Machine-learning estimates, not calculations

anatase TiO2 (space group I41/amd), Hf on Ti's site next to In on Ti's site by surrogate HSE (remark: shallow levels aren't counted) -> transition level ε(+/0) measured from the VBM 0.72 eV
C (space group Fd-3m), palladium–lithium complex (Pd(C)–Li(i)) by ML-HSE (remark: shallow levels aren't counted) -> transition level ε(0/-) measured from the VBM 3.06 eV